# Output of a DFT surrogate for real and hypothetical materials

| Formula | Symmetry | Case | Functional | Remark | Result |
|---|---|---|---|---|---|
| cubic H6IrLi3 | No. 229 | - | ML-DFT (r2SCAN) | - | shear modulus G 28.8 GPa |
| monolayer ZrS2 on Ta2Se | - | - | ML-r2SCAN+rVV10 with HSE06 band edges | this method failed a lab check | ΦBn 0.26 eV |
| Pnma YAlO3(100) on P41212 SiO2(001) | - | - | ML-r2SCAN+rVV10 | this method failed a lab check | W_sep 2.63 J/m² |
| amorphous Si23.4Ca9B8.6O38.9N20 | - | - | ML-r2SCAN+rVV10 | a learned potential made the glass | dens. 2.61 g/cm^3 |
| orthorhombic PoSeTe | No. 19 | neutral selenium-site vacancy (V_Se), under selenium-rich conditions | ML-DFT (r2SCAN) | - | defect formation energy 1.26 eV |
| Cmcm BaZnOS(010) on I-42d AgAlSe2(101) | - | - | ML-r2SCAN+rVV10 with HSE06 band edges | - | valence-band offset (BaZnOS minus AgAlSe2) -0.81 eV |
| triclinic Pd2SbSn8 | No. 1 | - | ML-DFT (r2SCAN) | - | ωp 3.80 eV |
| orthorhombic Ba2S5SbSn | No. 36 | - | ML-r2SCAN+rVV10 | - | ωp 2.18 eV |
| CaSnS2 | P21/c | - | ML-r2SCAN, without spin-orbit coupling, averaged at 300 K, over all directions | - | average effective mass of holes 0.272 m_0 |
| alpha-tungsten | - | single platinum impurity atom | ML-DFT (r2SCAN) | - | heat of solution ΔH_sol from the pure element 0.93 eV |
| Tl2HgSiTe4 | I-42m | Hg on Tl's site | ML-hybrid DFT (HSE06) | further charges may be stable | charge-state transition level (0/+) referenced to the VBM 0.77 eV |
| film of MoPt2Si3 on SiGe (110) | - | - | ML-DFT (r2SCAN) | - | interface energy 0.81 J/m² |
| (1 1 8) tetragonal Ag7Al2Li surface | No. 139 | - | ML-DFT (r2SCAN) | - | work function Φ 4.19 eV |
| Br impurity in Rh at T = 900 K | - | - | ML-DFT (r2SCAN) | - | intergranular segregation free energy -1.35 eV |
| trigonal Ba3SeTe2 | No. 164 | - | ML-r2SCAN and r2SCAN+rVV10 | - | static dielectric constant 11.4 |
| Mg3Sn2O7 | I4/mmm | Sn vacancy | ML-hybrid DFT (HSE06) | further charges may be stable | charge-state transition level (0/+) referenced to the VBM 1.31 eV |
| monoclinic Lu2S5Ti | No. 12 | - | ML-hybrid DFT (HSE06) | - | estimated band gap 1.60 eV |
| HgCdS (Hg content 6.25%)/AlGaSb (Al content 12.5%) heterostructure grown on InP0.9375Sb0.0625(110) | - | - | ML-HSE06 + spin-orbit coupling | this method failed a lab check | conduction-band offset (Al0.125Ga0.875Sb minus Hg0.0625Cd0.9375S) 0.79 eV |
| orthorhombic H16Mn10O3 | No. 38 | - | ML-hybrid DFT (HSE06) | - | estimated band gap 2.06 eV |
| Sr2CdBiSb | Cmc21 | - | ML-r2SCAN+rVV10 | - | hole effective mass mh* 0.314 m_0 |
| tetragonal Ag5Ca4Sc | No. 123 | - | ML-DFT (r2SCAN) | - | shear modulus G 19.8 GPa |
| crystalline TaC on amorphous Al2O3 | - | - | ML-DFT (r2SCAN) | a learned potential made the glass | unrelaxed work of separation 1.45 J/m² |
| trigonal Bi7CaP21Sr3 | No. 156 | P_Sr–Sr_P double antisite, charge: 0 | ML-r2SCAN+rVV10 | - | site-exchange energy for two neighboring atoms 2.88 eV |
| orthorhombic FrPtPuRb3S5 | No. 62 | - | ML-r2SCAN+rVV10 | - | hole effective mass mh* 4.1 m_0 |
| ReOs3Ir3 | P63/m | Os and Ir on each other's sites, charge: 0 | ML-DFT (r2SCAN) | - | site-exchange energy for two neighboring atoms 0.17 eV |
| monoclinic AuC4Cl2Ge2I4 | No. 14 | - | ML-r2SCAN+rVV10 | - | shear modulus G 9.3 GPa |
| YSn3 | Amm2 | (140) surface | ML-DFT (r2SCAN) | - | work function Φ 3.98 eV |
| Mn3CoAl4 | P4/mmm | - | ML-DFT-PBEsol | - | intrinsic resistivity at 300 K 17.0 μΩ cm |
| amorphous Sn59In22Mg16W3 oxide | - | - | ML-DFT (r2SCAN) | a learned potential made the glass | ε(0) 14.7 |
| Cs2NbVB4O12 | Cm | - | ML-DFT (r2SCAN) | without LO-TO splitting | highest Γ-point phonon frequency 1453 cm^-1 |
| film of ErPt3 on InAs (001) | - | - | ML-r2SCAN with HSE06 band edges | this method failed a lab check; 4f levels left out | ΦBn -0.37 eV |
| amorphous Ti-Zr-B (27 at.% Zr and 9 at.% B, balance Ti) | - | - | ML-DFT (r2SCAN) | a learned potential made the glass | dens. 5.21 g/cm^3 |